# Output of a DFT surrogate for real and hypothetical materials (not first-principles results)

With ML-r2SCAN+rVV10, we obtain for a-Te-S-Ta-Sb (12 at.% S, 11 at.% Ta and 4 at.% Sb, balance Te) (remark: a learned potential made the glass) a volumetric mass density of 5.70 g/cc.

With ML-r2SCAN+rVV10, we obtain for amorphous magnesium germanium titanium niobium oxide (Ge/(Mg+Ge+Ti+Nb) = 0.33, Ti/(Mg+Ge+Ti+Nb) = 0.2, Nb/(Mg+Ge+Ti+Nb) = 0.14) (remark: a learned potential made the glass) a volumetric mass density of 4.07 g/cc.